ML-DFT (r2SCAN) gives the (112) YAu<sub>2</sub>Si<sub>2</sub> surface in P4/nmm a work function of 4.36 eV.
ML-r²SCAN+rVV10 predicts that the InTeI homobilayer (remark: this method failed a lab check) has an interfacial work of separation of 0.197 J m-2.
ML-RPBE predicts that the (001) Fe<sub>9</sub>B<sub>2</sub>As<sub>4</sub> surface in I-42m has an E<sub>ads</sub>(N) from RPBE of 0.47 eV.
ML-DFT (r2SCAN) gives a-Co<sub>82</sub>Nb<sub>18</sub> (remark: a learned potential made the glass) a mass per unit volume of 8.93 g/cm^3.